Machine-learning estimates, not calculations

Ba2ZnAs2 (110) [Ibam]/Ca2Si (001) [Pnma] | ML-estimated r²SCAN+rVV10 | separation work: 0.9 J m⁻²
Au (111) [Fm-3m]/Ta2N (0001) [P-31m] | ML-estimated r²SCAN+rVV10 | separation work: 4.3 J m⁻²
NbSi2 (0001) [P6_222]/ZnTe (111)B [F-43m] | ML-estimated r²SCAN+rVV10 (remark: this method failed a lab check: work of separation) | separation work: 1.2 J m⁻²
Pd3Sn (100) [Pm-3m]/Ru (0001) [P6_3/mmc] | ML-estimated r²SCAN+rVV10 | separation work: 4.1 J m⁻²
TaGe2 (0001) [P6_222]/RbHoSe2 (0001) [R-3m] | ML-estimated r²SCAN+rVV10 (remark: this method failed a lab check: work of separation) | separation work: 0.3 J m⁻²
Mo (110) [Im-3m]/BaO2H2 (001) [P2_1/c] | ML-estimated r²SCAN+rVV10 (remark: this method failed a lab check: work of separation) | separation work: 0.9 J m⁻²
Mg (10-10) [P6_3/mmc]/Ag3Sn (001) [Pmmn] | ML-estimated r²SCAN+rVV10 | separation work: 1.5 J m⁻²
WSi2 (110) [I4/mmm]/Cs2HgO2 (110) [I4/mmm] | ML-estimated r²SCAN+rVV10 (remark: this method failed a lab check: work of separation) | separation work: 1.4 J m⁻²
TaP (103) [I4_1md]/Cd (10-11) [P6_3/mmc] | ML-estimated r²SCAN+rVV10 | separation work: 1.4 J m⁻²
AlN (10-10) [P6_3mc]/BaS3 (100) [P-42_1m] | ML-estimated r²SCAN+rVV10 | separation work: 0.8 J m⁻²
V (100) [Im-3m]/CuI (100) [F-43m] | ML-estimated r²SCAN+rVV10 (remark: this method failed a lab check: work of separation) | separation work: 1.5 J m⁻²
CuGaS2 (103) [I-42d]/FeAs2 (010) [Pnnm] | ML-estimated r²SCAN+rVV10 | separation work: 1 J m⁻²
InGaZnO4 (11-20) [R3m]/Sm2O2Te (103) [I4/mmm] | ML-estimated r²SCAN+rVV10 | separation work: 1.4 J m⁻²
VNi3 (001) [I4/mmm]/BaSiF6 (11-20) [R-3m] | ML-estimated r²SCAN+rVV10 (remark: this method failed a lab check: work of separation) | separation work: 0.6 J m⁻²
HoHg (100) [Pm-3m]/CuAl (10-1) [C2/m] | ML-estimated r²SCAN+rVV10 | separation work: 3 J m⁻²
interface between Cu (001) and Bi2O3 (−101) (bismite type) | ML-estimated r²SCAN+rVV10 (remark: this method failed a lab check: a work of adhesion's change between two substrates) | ideal work of separation (W_sep): 1.1 J m⁻²
Zr3AlN (001) [Cmcm]/Ti (0001) [P6_3/mmc] | ML-estimated r²SCAN+rVV10 | separation work: 3.7 J m⁻²
PbSe (100) [Fm-3m]/CsBr (110) [Pm-3m] | ML-estimated r²SCAN+rVV10 | separation work: 0.3 J m⁻²
Mo3B2 (100) [P4/mbm]/YPO4 (110) [I4_1/amd] | ML-estimated r²SCAN+rVV10 (remark: this method failed a lab check: work of separation) | separation work: 1.2 J m⁻²
Ni3Se2 (10-11) [R32]/HfN (100) [Fm-3m] | ML-estimated r²SCAN+rVV10 | separation work: 1.9 J m⁻²
NbPd3 (001) [I4/mmm]/SrGa4 (103) [I4/mmm] | ML-estimated r²SCAN+rVV10 | separation work: 2.8 J m⁻²
NdSe (100) [Fm-3m]/BaO (100) [Fm-3m] | ML-estimated r²SCAN+rVV10 (remark: this method failed a lab check: work of separation) | separation work: 0.8 J m⁻²
FeCo (110) [Pm-3m]/MgI2 (0001) [P-3m1] | ML-estimated r²SCAN+rVV10 (remark: this method failed a lab check: work of separation) | separation work: 0.4 J m⁻²
MnPd (110) [P4/mmm]/Hf2N2S (01-11) [P-3m1] | ML-estimated r²SCAN+rVV10 (remark: this method failed a lab check: work of separation) | separation work: 1.6 J m⁻²
TiRu (100) [Pm-3m]/LaZn5 (11-21) [P6/mmm] | ML-estimated r²SCAN+rVV10 | separation work: 3.8 J m⁻²
LaRh (010) [Cmcm]/Ge (111) [Fd-3m] | ML-estimated r²SCAN+rVV10 (remark: this method failed a lab check: work of separation) | separation work: 2.1 J m⁻²
SiTe2 (0001) [P-3m1]/Ni (100) [Fm-3m] | ML-estimated r²SCAN+rVV10 | separation work: 2.4 J m⁻²
Nb3Si (100) [P4_2/n]/Rb2PtC2 (10-10) [P-3m1] | ML-estimated r²SCAN+rVV10 (remark: this method failed a lab check: work of separation) | separation work: 1 J m⁻²
Ni3C (11-23) [R-3c]/Ba4Sb2O (001) [I4/mmm] | ML-estimated r²SCAN+rVV10 (remark: this method failed a lab check: work of separation) | separation work: 1.5 J m⁻²
TaRu (110) [P4/mmm]/Zr2InN (0001) [P6_3/mmc] | ML-estimated r²SCAN+rVV10 | separation work: 4.5 J m⁻²
Zr9S2 (001) [I4_1/amd]/W5Si3 (100) [I4/mcm] | ML-estimated r²SCAN+rVV10 | separation work: 4.2 J m⁻²
Cu3Au(111) on BaO-ended BaZrO3(001) (cubic perovskite structure) | ML-estimated r²SCAN+rVV10 (remark: this method failed a lab check: a work of adhesion's change between two substrates) | ideal work of separation (W_sep): 0.9 J m⁻²